{"compound": "Na2Ta6O11", "space_group": "No. 164", "method": "ML-r2SCAN, quasi-harmonic to first order", "direction-averaged linear expansion coefficient αL(300 K) computed with the r2SCAN functional [10⁻⁶/K]": 6.1}